At the ML-r2SCAN+rVV10 level, glassy Ge26As47Te27 (remark: a learned potential made the glass) shows a Young's modulus E of 29.7 GPa.

At the ML-r2SCAN level, ScHfMo3C5 (scandium hafnium molybdenum carbide) (space group Pmn21, no. 31) shows a Drude plasma frequency of 2.76 eV.

At the ML-r2SCAN level, ScSi on InP(110) shows an interface energy per unit area of -0.26 J/m^2.

At the ML-r2SCAN level, MgGa2GeP4 (space group I-4, no. 82) shows a shear modulus μ of 45.0 GPa.

At the ML-r2SCAN and HSE06 level, Rb3Nb(O2)4 (space group I-42m) shows a static relative permittivity of 8.8.

According to ML-r2SCAN with HSE06 band edges, As substituting for Si (As_Si) in Y3Tl6Cu3Si3Sb14Te7 (space group Pnma, no. 62) (remark: further charges may be stable) has an E(0/-) - E_VBM of 0.60 eV.

At the ML-PBEsol level, Ta4Si3 (tantalum silicide) (space group Fmmm, no. 69) shows a resistivity ρ at 300 K of 49 micro-ohm cm.

According to an ML model of a learned potential, amorphous Si10Sb13As10Te67 has a density of 5.37 g/cm³.

According to ML-r2SCAN, a (3 1 0) slab of alpha-Ta3Ge has a vacuum work function of 4.02 eV.

According to ML-r2SCAN, Zn2Al2S5 (zinc aluminum sulfide) (space group P21, no. 4) has an average lattice thermal conductivity κ_L at 300 K without isotope scattering (Boltzmann transport equation, r2SCAN) of 9.3 W/mK.

According to ML-HSE06, a (1 1 0) slab of Hg7SnAs4I6 (space group P213, no. 198) (from the bulk band edges) has a valence band maximum below the vacuum level of 6.12 eV.

According to ML-r2SCAN+rVV10, Ca2P3O9I (space group P21/c, no. 14) has an enthalpy of formation of -2.71 eV/atom.

At the ML-r2SCAN level, BaCaSb2O7 (space group P-1, no. 2) shows a static relative permittivity of 12.8.

According to ML-r2SCAN+rVV10 with HSE06 band edges, Al substituting for Zn (Al_Zn) in Cu2ZnGeTe3S (space group Cm, no. 8) (in the growth that favours it most) (remark: further charges may be stable) has a defect formation enthalpy with the Fermi energy at midgap of 0.82 eV.

According to ML-HSE06 with spin–orbit coupling, In0.3125Ga0.6875As0.6875P0.3125/AlSb on GaAs(001) (remark: this method failed a lab check) has a conduction band step from In0.3125Ga0.6875As0.6875P0.3125 to AlSb of 0.11 eV.

At the ML-r2SCAN level, a (1 0 0) slab of Hf4Ni4InSb3 (hafnium nickel indium antimonide) (space group P-43m, no. 215) shows a γ_surf of 1.79 J/m^2.